A fitted model's guesses for possibly hypothetical materials (not simulated directly).

Calculations on bilayer La₂TeI₂ with ML-r2SCAN+rVV10 (remark: this method failed a lab check) yield a reversible work of separation per unit interface area of 0.206 J/m^2.
With ML-r2SCAN+rVV10, we obtain for bilayer CoPS3 (remark: this method failed a lab check) a reversible work of separation per unit interface area of 0.294 J/m^2.